Surrogate-model predictions

| Formula | Method | Remark | Ideal work of separation [J m-2] |
|---|---|---|---|
| VTc(110)/KSmS₂(101̄4) | ML-r2SCAN+rVV10 | this method failed a lab check: work of separation | 1.61 |
| TiC(100)/Mo₂GaC(0001) | ML-r2SCAN+rVV10 | - | 4.42 |
| RbTbS₂(101̄4)/BaZnF₄(010) | ML-r2SCAN+rVV10 | - | 0.62 |
| ZrRh₃(100)/Au(110) | ML-r2SCAN+rVV10 | - | 3.78 |
| Tl(0001) on Bi2O3(−101) (bismite structure) | ML-r2SCAN+rVV10 | this method failed a lab check: a work of adhesion's change between two substrates | 0.57 |
| Ag(110)/CaGa₂As₂(112̄0) | ML-r2SCAN+rVV10 | this method failed a lab check: work of separation | 1.35 |
| Cu₂SnTe₃(010)/RuAl(111) | ML-r2SCAN+rVV10 | - | 2.71 |
| LaS(100)/TbHg(110) | ML-r2SCAN+rVV10 | - | 1.35 |
| Re(0001) on top of Ti₂N(101) (anti-rutile structure) | ML-r2SCAN+rVV10 | this method has passed no lab check, and failed one on pairs that react | 3.87 |
| P4/mmm CoPt(001) on P-42m AgIn5Se8(001) | ML-r2SCAN+rVV10 | this method failed a lab check: work of separation | 2.25 |
| P63/mmc AuSn(0001) on P-421c Pd4Se(110) | ML-r2SCAN+rVV10 | - | 2.87 |
| Hf(0001)/SnO₂(101) | ML-r2SCAN+rVV10 | this method failed a lab check: work of separation | 6.3 |
| CdTe(100)/AlO₂H(100) | ML-r2SCAN+rVV10 | - | 0.29 |
| P4/mmm CuAu(101) on P-421c Pd4Se(100) | ML-r2SCAN+rVV10 | - | 2.99 |
| TiW(100) [bcc (100)]/AuSn(101̄1) | ML-r2SCAN+rVV10 | - | 3.42 |
| Fm-3m InTe(111) on Fd-3m YIr2(111) | ML-r2SCAN+rVV10 | - | 2.32 |